At the ML-DFT-r2SCAN level, Ag₄Ge₂S₉Zn₃ (space group Pmn2₁, #31) (300 K) shows a κL along c of 0.9 W/m-K.
According to ML-DFT-r2SCAN, As₂Te₃ (space group Cm, #8) (300 K) has a κL along c of 0.9 W/m-K.
According to ML-DFT-r2SCAN, BaP (space group C2/m) (at 300 K) has a κL along c of 2.0 W/m-K.
At the ML-r2SCAN+U level, BiMnNb₂O₈ (space group C2, #5) (300 K) shows a κL along c of 1.9 W/m-K.